Machine-learning estimates, not calculations

We ran ML-predicted r²SCAN+rVV10 on Pm-3m CuAu3(111) on P4/mmm SrNb4O6(001) and found that its work of separation is 1.5 J/m2. We ran ML-predicted r²SCAN+rVV10 on a PdSe2(001)/ZnIn2Se4(001) stack and found that its work of separation is 0.48 J/m2. When Fe(110) on YAlO3(010) is calculated with ML-predicted r²SCAN+rVV10 (remark: this method failed a lab check: a work of adhesion's change between two substrates), the work of separation is 2.34 J/m2. We ran ML-predicted r²SCAN+rVV10 on a TiSe2(0001)/SnSe2(0001) stack (remark: this method failed a lab check: work of separation) and found that its work of separation is 0.28 J/m2. We ran ML-predicted r²SCAN+rVV10 on P63/mmc PdTe(10-11) on Pbcn W2C(101) and found that its work of separation is 3.05 J/m2. We ran ML-predicted r²SCAN+rVV10 on P63/mmc Hf(0001) on P63/mmc LaSeF(10-12) (remark: this method failed a lab check: work of separation) and found that its work of separation is 1.92 J/m2. When a Ti(10-10)/PbS(111) stack is calculated with ML-predicted r²SCAN+rVV10 (remark: this method failed a lab check: work of separation), the work of separation is 2.88 J/m2. We ran ML-predicted r²SCAN+rVV10 on P4/mmm FePd(101) on P4/nmm BaHBr(001) (remark: this method failed a lab check: work of separation) and found that its work of separation is 0.58 J/m2. When a monoclinic Ga2O3(100)/Ge2ON2(100) stack is calculated with ML-predicted r²SCAN+rVV10, the work of separation is 1.06 J/m2. We ran ML-predicted r²SCAN+rVV10 on I4/mmm TiAl3(001) on I-42d AgGaTe2(101) (remark: this method failed a lab check: work of separation) and found that its work of separation is 1.8 J/m2. We ran ML-predicted r²SCAN+rVV10 on an orthorhombic CaSnO3(001)/CuInSe2(110) stack and found that its work of separation is 1.17 J/m2. We ran ML-predicted r²SCAN+rVV10 on a HfSi(001)/Cs2PtC2(11-20) stack (remark: this method failed a lab check: work of separation) and found that its work of separation is 1.03 J/m2. We ran ML-predicted r²SCAN+rVV10 on P4mm BaTiO3(100) on Fm-3m Mg2Sn(111) and found that its work of separation is 1.46 J/m2. When a Co2Al9(101)/ZnGeN2(100) stack is calculated with ML-predicted r²SCAN+rVV10 (remark: this method failed a lab check: work of separation), the work of separation is 2.71 J/m2. We ran ML-predicted r²SCAN+rVV10 on a Pt2Ge(10-10)/BaMoO4(112) stack (remark: this method failed a lab check: work of separation) and found that its work of separation is 0.68 J/m2. We ran ML-predicted r²SCAN+rVV10 on Pnma SrRuO3(100) on F-43m Li2AgSb(110) (remark: this method failed a lab check: work of separation) and found that its work of separation is 1.56 J/m2.